Estimated by a model fitted to DFT

rhombohedral PdCoO2(01-15) with a L12 HfIr3(111) overlayer was studied in ML-predicted r²SCAN+rVV10, where its interfacial work of separation equals 3.1 J/m².
cubic Cs2PbCl6(111) with a pyrochlore Bi2Ru2O7(111) overlayer was studied in ML-predicted r²SCAN+rVV10 (remark: this method failed a lab check: work of separation), where its interfacial work of separation equals 1.2 J/m².
Within ML-predicted r²SCAN+rVV10, hexagonal Ti2GaC(0001) with a bcc V(100) overlayer is found to have an interfacial work of separation of 3.8 J/m².
Within ML-predicted r²SCAN+rVV10, orthorhombic MoO3(100) with a hexagonal Cd(0001) overlayer (remark: this method failed a lab check: work of separation) is found to have an interfacial work of separation of 0.5 J/m².
tetragonal TiH2(101) with a hexagonal Ru(0001) overlayer was studied in ML-predicted r²SCAN+rVV10, where its interfacial work of separation equals 3.8 J/m².
Within ML-predicted r²SCAN+rVV10, P4/mbm Ta3B2(111) on I4/mcm TlInTe2(110) (remark: this method failed a lab check: work of separation) is found to have an interfacial work of separation of 2.5 J/m².
rhombohedral RbDyO2(10-14) with a tetragonal CuInS2(101) overlayer was studied in ML-predicted r²SCAN+rVV10, where its interfacial work of separation equals 0.7 J/m².
Within ML-predicted r²SCAN+rVV10, C15 LuIr2(100) with a tetragonal Fe2B(001) overlayer is found to have an interfacial work of separation of 4.6 J/m².